compound, space group, case, theory, remark, "defect formation energy ΔH_D,q (q = +2, E_F = E_V) [eV]"
cubic Ga5Bi3O12, Ia-3d, "Va(Ga) center, in the growth that favours it most", ML-r²SCAN with HSE06 band edges, further charges may be stable, 2.00
tetragonal In2SiSe, I-42d, "Va(Se) center, in the growth that favours it most", ML-r²SCAN+rVV10 with HSE06 band edges, further charges may be stable, 0.88
orthorhombic Hf2Ca3O7, Cmc21, "Va(Ca) center, in the growth that favours it most", ML-r²SCAN with HSE06 band edges, further charges may be stable, 2.51
tetragonal CeLaO2Te, I4mm, "Va(Te) center, in the growth that favours it most", ML-r²SCAN with HSE06 band edges, further charges may be stable, -1.51
monoclinic YRb3SbAsO8, P21, "S(O) center, in the growth that favours it most", ML-r²SCAN with HSE06 band edges, further charges may be stable, -0.11
CaWMo2S4, P-1, "S on W's site, in the growth that favours it most", ML-r²SCAN+rVV10 with HSE06 band edges, further charges may be stable, 2.68
GaTaO4, Cmcm, "interstitial O, in the growth that favours it most", ML-r²SCAN with HSE06 band edges, further charges may be stable, 0.65
triclinic Tl2SiTe3, P-1, "Si(Te) center, in the growth that favours it most", ML-r²SCAN+rVV10 with HSE06 band edges, further charges may be stable, 1.57
orthorhombic RuSb2, Pnnm, "As(Sb) center, in the growth that favours it most", ML-r²SCAN with HSE06 band edges, further charges may be stable, 0.75
Bi2In4S9, P-3c1, "Dy on Bi's site, in the growth that favours it most", ML-r²SCAN with HSE06 band edges, further charges may be stable, 0.23
orthorhombic CuSbS2, Pnma, "Fe(Cu) center, in the growth that favours it most", ML-r²SCAN+rVV10 with HSE06 band edges, further charges may be stable, 0.18
BaBe2Si2O7, Pmn21, "C on O's site, in the growth that favours it most", ML-r²SCAN with HSE06 band edges, further charges may be stable, -0.95